Surrogate-model predictions

compound	space group	system	method	long-range migration barrier [eV]
ZrO2	P21/c	Co(i) [+2], monoclinic	estimated r2SCAN	3.14